Machine-learning estimates for possibly hypothetical materials (not simulated directly)

* FeP2(101) [Pnnm]/ZnTe(110) [F-43m]: ML-r2SCAN+rVV10 (remark: this method failed a lab check) work of separation per unit area 0.99 J m⁻²
* MoCdTe2 in Cm, No. 8: ML-r2SCAN+rVV10 enthalpy of formation -0.21 eV per atom
* Ag(100) [Fm-3m]/LaNbO4(010) [C2/c] interface: ML-r2SCAN+rVV10 with HSE06 band edges (remark: this method failed a lab check) electron Schottky barrier 0.96 eV
* MgIBr in Pnma, No. 62, (101) slab: ML-r2SCAN+rVV10 VBM depth below vacuum 6.74 eV
* Fm-3m BaF2(110) on P-4m2 InGaP2(001) [zincblende (100)], fit 4: ML-r2SCAN+rVV10 with HSE06 band edges valence band offset (film relative to the substrate) -5.29 eV
* amorphous Hf0.57Al0.28La0.08Zr0.07Ox: ML-DFT-r2SCAN (remark: a learned potential made the glass) low-frequency dielectric constant 17.4
* NbN(10-10) [P-6m2]/SrCaGe(100) [Pnma] interface: ML-r2SCAN+rVV10 with HSE06 band edges (remark: this method failed a lab check) electron Schottky barrier 0.89 eV
* Sc2ZrN3 in Immm: ML-DFT-PBEsol ρ(300 K) 9.8 μΩ·cm
* Zn5K2PoP2O14 in P21/c, No. 14, Zn_i: ML-r2SCAN with HSE06 band edges (remark: further charges may be stable) transition level ε(+1/0) measured from the VBM 2.36 eV
* V3NbSnO12 in Cmcm, No. 63: ML-DFT-r2SCAN effective mass of holes 3.8 m0
* Na3CaFe2P3O12 in R-3c, No. 167: ML-DFT-HSE06 effective mass of holes 15.3 m0
* BeSb2O4 in P42/mbc, No. 135, V_Be^0, Be-rich: ML-DFT-r2SCAN ΔE_f 7.99 eV